## YCuAuGa₂ (P4/nmm, tetragonal)
ML-r2SCAN meta-GGA results
predicted band gap: 0.00 eV